formula & space group & method & result \\
\hline
ZnIrPOF$_6$ & Ima2, #46 & ML-HSE06+D3 & average volume per atom 14.3 Å^3/atom \\
SrCe$_4$Ta$_2$Te$_3$N$_6$ & Pnma, #62 & ML-r2SCAN with spin–orbit coupling & spin splitting ΔE$_{VB}$ 0.01 meV \\
Mn$_2$CrS$_2$O$_6$ & R3, #146 & ML-r2SCAN+U & mass per unit volume 3.77 g cm⁻³ \\
Cm AlGa3N4(010) [wurtzite (11-20)] on F-43m BeS(110) & - & ML-r2SCAN+rVV10 & interfacial dipole shift -0.78 eV \\